Surrogate-model predictions

| Crystal | Functional | Interface separation energy [J m⁻²] |
|---|---|---|
| Pnma SrY2O4(101) on Pna21 CdP2(010) | estimated r²SCAN+rVV10 | 0.6 |
| Ti$_3$AlC(100) (Pm-3m) covered by Co$_2$MnGe(100) (Fm-3m) | estimated r²SCAN+rVV10 | 5.8 |
| P4/nmm TaMoN(001) on P63/mmc Sm(0001) | estimated r²SCAN+rVV10 | 2.4 |
| Fm-3m Cu(100) on Fm-3m Ca(110) | estimated r²SCAN+rVV10 | 1.9 |